Surrogate-model predictions for possibly hypothetical materials (not calculations):

With ML-r2SCAN+U, we obtain for NbSnF$_6$ in R$\bar{3}$m, #166 an effective mass of electrons of 7 mₑ.
Calculations on LiMgAlSe$_3$ in Cm, #8 with ML-r2SCAN+rVV10 yield an effective mass of electrons of 0.3 mₑ.